Predictions of a model fitted to DFT for possibly hypothetical materials (not calculations)

With ML-HSE06 + spin-orbit coupling, we obtain for the AlAs1−xSbx (x = 0.5)–GaP1−xSbx (x = 0.375) heterointerface on Ge(110) (remark: this method failed a lab check) a conduction band discontinuity ΔEc (positive if higher in the second layer) of 0.41 eV.
Calculations on the InxGa1−xAs (x = 0.625)–In0.3125Ga0.6875As0.125P0.875 heterointerface on Al0.0625Ga0.9375Sb(001) with ML-HSE06 + spin-orbit coupling (remark: this method failed a lab check) yield a conduction band discontinuity ΔEc (positive if higher in the second layer) of 0.43 eV.
With ML-HSE06 + spin-orbit coupling, we obtain for the InxGa1−xSb (x = 0.125)–Al0.3125Ga0.6875As0.375Sb0.625 heterointerface on InP(110) (remark: this method failed a lab check) a conduction band discontinuity ΔEc (positive if higher in the second layer) of 0.19 eV.
Calculations on Al0.5625Ga0.4375As0.0625Sb0.9375/Al0.875Ga0.125Sb on In0.375Ga0.625Sb(001) with ML-HSE06 + spin-orbit coupling (remark: this method failed a lab check) yield a conduction band discontinuity ΔEc (positive if higher in the second layer) of 0.15 eV.
Calculations on the In0.4375Ga0.5625As0.5625P0.4375–AlAs1−xSbx (x = 0.875) heterointerface on InAs(001) with ML-HSE06 + spin-orbit coupling (remark: this method failed a lab check) yield a conduction band discontinuity ΔEc (positive if higher in the second layer) of 1.06 eV.
With ML-HSE06 + spin-orbit coupling, we obtain for the HgxMg1−xS (x = 0.125)–In0.1875Al0.8125As0.375Sb0.625 heterointerface on ZnTe(001) (remark: this method failed a lab check) a conduction band discontinuity ΔEc (positive if higher in the second layer) of 0.57 eV.
Calculations on the In0.0625Ga0.9375As0.625Sb0.375–In0.3125Al0.25Ga0.4375P heterointerface on InP(001) with ML-HSE06 + spin-orbit coupling (remark: this method failed a lab check) yield a conduction band discontinuity ΔEc (positive if higher in the second layer) of 0.28 eV.
With ML-HSE06 + spin-orbit coupling, we obtain for the InxGa1−xAs (x = 0.25)–In0.3125Ga0.6875As0.5625P0.4375 heterointerface on In0.125Al0.875Sb(001) (remark: this method failed a lab check) a conduction band discontinuity ΔEc (positive if higher in the second layer) of 0.20 eV.
Calculations on the In0.125Al0.875As0.6875Sb0.3125–GaAs heterointerface on In0.625Ga0.375P(110) with ML-HSE06 + spin-orbit coupling (remark: this method failed a lab check) yield a conduction band discontinuity ΔEc (positive if higher in the second layer) of -0.20 eV.
With ML-HSE06 + spin-orbit coupling, we obtain for the GaAs1−xPx (x = 0.125)–Hg0.4375Zn0.5625S0.4375Se0.4375Te0.125 heterointerface on AlP(001) (remark: this method failed a lab check) a conduction band discontinuity ΔEc (positive if higher in the second layer) of -0.89 eV.
With ML-HSE06 + spin-orbit coupling, we obtain for the Si1−xSnx (x = 0.09375)–Ge1−xSnx (x = 0.0625) heterointerface on Si0.25Ge0.75(001) (remark: this method failed a lab check) a conduction band discontinuity ΔEc (positive if higher in the second layer) of 0.47 eV.
Calculations on the InxGa1−xAs (x = 0.125)–GaAs0.375P0.5625Sb0.0625 heterointerface on GaAs(001) with ML-HSE06 + spin-orbit coupling (remark: this method failed a lab check) yield a conduction band discontinuity ΔEc (positive if higher in the second layer) of 0.40 eV.